| formula | symmetry | system | theory | result |
|---|---|---|---|---|
| tetragonal Sn | #141 | Nb in dilute solid solution | ML-r2SCAN | solution energy referenced to the solute's elemental chemical potential 1.62 eV |
| Na2TlTcF7 | C2/m | - | ML-r2SCAN | ε(0) 9.0 |